* monoclinic K₃TaO₄ (C2/c, no. 15): ML-r²SCAN mean linear CTE at 300 K 22 ppm/°C
* orthorhombic RhIn₂PS₂ (Cmcm, no. 63): ML-r2SCAN+rVV10, quasi-harmonic to first order mean linear thermal expansion coefficient at 300 K from r2SCAN 7 ppm/°C